Properties predicted by machine learning.

## Zn2Fe5V3 (No. 129)
ML-r²SCAN results
largest atomic moment: 2.74 μB

## BaCuGeSb2 (P4/nmm)
ML-r2SCAN+rVV10 results
interband ε2 (0.5 eV): 33.8

## Sc3Pd12Nb (No. 123)
ML-r²SCAN results
interband ε2 (1.5 eV): 25.1

## Sn3Te2S (No. 15)
ML-r2SCAN+rVV10 results
reflectance (450 nm): 68.7 %